# Approximate values from a learned model for real and hypothetical materials (not first-principles results)

ML-r2SCAN+rVV10 with HSE06 band edges run on calcium titanate (100) covered by bismuth(0001) finished: n-type barrier height = 0.49 eV
ML-HSE06+SOC run on AlP/Al0.8125Ga0.1875As on GaAs(110) (remark: this method failed a lab check) finished: hole barrier from AlP into Al₀.₈₁₂₅Ga₀.₁₈₇₅As = -0.48 eV
ML-r2SCAN+rVV10 run on Cu3Au(111) on Y-ended YB2(0001) (aluminium diboride structure) (remark: this method failed a lab check) finished: work of separation W_sep = 3.16 J m-2
ML-HSE06+SOC run on Cd₀.₉₃₇₅Mg₀.₀₆₂₅S₀.₁₂₅Te₀.₈₇₅/CdₓMg₁₋ₓTe (x = 0.5) heterostructure, pseudomorphic on CdTe(001) (remark: this method failed a lab check) finished: electron barrier from Cd₀.₉₃₇₅Mg₀.₀₆₂₅S₀.₁₂₅Te₀.₈₇₅ into Cd₀.₅Mg₀.₅Te = 0.59 eV
ML-HSE06+SOC run on In₀.₁₂₅Ga₀.₈₇₅As₀.₆₂₅P₀.₃₇₅/HgₓZn₁₋ₓS (x = 0.375) heterostructure, pseudomorphic on GaAs(001) (remark: this method failed a lab check) finished: hole barrier from In₀.₁₂₅Ga₀.₈₇₅As₀.₆₂₅P₀.₃₇₅ into Hg₀.₃₇₅Zn₀.₆₂₅S = 0.90 eV
ML-r2SCAN+rVV10 run on Ti-terminated calcium titanate (010) covered by antimony(0001) (remark: this method failed a lab check) finished: work of separation W_sep = 0.41 J m-2
ML-DFT-PBEsol run on CuAsTe (Pnma), (010) slab finished: electron work function = 4.95 eV
ML-DFT (r2SCAN) run on Lu₂GeO₅ (Pnnm), (110) slab finished: E_vac − E_VBM = 6.44 eV
ML-DFT (r2SCAN) run on Ba₈FeCu₄Ag₃ (R3m) finished: ΔHf = 0.00 eV per atom
ML-DFT (r2SCAN) run on ThZr₂O₆ (C2/m) finished: B0 = 152 GPa
ML-GW (G0W0@r2SCAN) run on DyAsO₄ (I4₁/a) (remark: 4f levels left out) finished: estimated band-gap energy = 7.09 eV
ML-DFT-PBEsol run on SrMnAu₂ (R3̄m), neutral point defect v_{Mn}, manganese-rich environment finished: E_f = 0.70 eV